{"compound": "Ge8Rh", "space_group": "Pmma", "method": "ML-DFT-r2SCAN", "λ × ρ_0 [×10⁻¹⁶ Ω m²]": 38.0}
{"compound": "IrNi₃Sn₄", "space_group": "No. 10", "method": "ML-DFT-r2SCAN", "λ × ρ_0 [×10⁻¹⁶ Ω m²]": 10.7}
{"compound": "Ba₅Sn₃Ni", "space_group": "No. 12", "method": "ML-DFT-r2SCAN", "λ × ρ_0 [×10⁻¹⁶ Ω m²]": 86}
{"compound": "SrMg₄Au₅", "space_group": "No. 123", "method": "ML-DFT-r2SCAN", "λ × ρ_0 [×10⁻¹⁶ Ω m²]": 11.9}
{"compound": "Ti₂S", "space_group": "No. 63", "method": "ML-DFT-r2SCAN", "λ × ρ_0 [×10⁻¹⁶ Ω m²]": 18.3}
{"compound": "ZrTa12NbVW9", "space_group": "Amm2", "method": "ML-DFT-r2SCAN", "λ × ρ_0 [×10⁻¹⁶ Ω m²]": 8.5}
{"compound": "Si₂Ag₂IrPt₂W₂", "space_group": "No. 123", "method": "ML-DFT-r2SCAN", "λ × ρ_0 [×10⁻¹⁶ Ω m²]": 16.3}
{"compound": "Y8ScZnGa6", "space_group": "C2", "method": "ML-DFT-r2SCAN", "λ × ρ_0 [×10⁻¹⁶ Ω m²]": 36.3}